Machine-learning estimates, not calculations

| Formula | Symmetry | System | Method | Result |
|---|---|---|---|---|
| quartz (silicon dioxide) | P3221 | Hf–S complex (Hf_{Si}–S_{O}) | surrogate HSE06 hybrid DFT | binding energy (positive if they attract) (Hf_Si(0) + S_O(+2) + h⁺ → Hf_Si–S_O(+3)) 2.34 eV |
| wurtzite BeO | P63mc | Mg on Be's site next to interstitial H | surrogate HSE06 hybrid DFT | binding energy (positive if they attract) (Mg_Be(-2) + H_i(-1) → Mg_Be–H_i(-3)) -0.28 eV |
| IGZO | P2/m | Cr–Mn complex (Cr_{i}–Mn_{i}), alloy in an ordered configuration | ML-HSE06 hybrid DFT | binding energy (positive if they attract) (Cr_i(+3) + Mn_i(+3) → Cr_i–Mn_i(+6)) -1.91 eV |
| tetragonal STO | I4/mcm | Al–In complex (Al_{Sr}–In_{Sr}) | estimated HSE06 hybrid DFT | binding energy (positive if they attract) (Al_Sr(+1) + In_Sr(+1) → Al_Sr–In_Sr(+2)) 0.04 eV |
| cubic gallium(III) arsenide | - | Al–Ga complex (Al_{Ga}–Ga_{As}) | surrogate HSE06 hybrid DFT | binding energy (positive if they attract) (Al_Ga(0) + Ga_As(-2) → Al_Ga–Ga_As(-2)) -0.06 eV |
| zinc telluride | F-43m | Cl–Sb complex (Cl_{Te}–Sb_{Zn}) | surrogate HSE06 hybrid DFT | binding energy (positive if they attract) (Cl_Te(-1) + Sb_Zn(-1) → Cl_Te–Sb_Zn(-2)) 0.63 eV |
| 4H-SiC | P63mc | As on Si's site next to interstitial Li | ML-predicted HSE06 hybrid DFT | binding energy (positive if they attract) (As_Si(+1) + Li_i(+1) → As_Si–Li_i(+2)) -0.39 eV |
| theta-aluminum oxide | C2/m | Si–Cl complex (Si_{Al}–Cl_{i}) | ML-estimated HSE06 hybrid DFT | binding energy (positive if they attract) (Si_Al(+1) + Cl_i(-1) → Si_Al–Cl_i(0)) 0.99 eV |